Compound; Method; Remark; Unrelaxed W_sep [J/m^2]
MnSi₃/amorphous HfO₂ interface; ML-DFT-r2SCAN; a learned potential made the glass; 1.73
crystalline NbTaN₂/amorphous HfO₂ interface; ML-DFT-r2SCAN; a learned potential made the glass; 1.46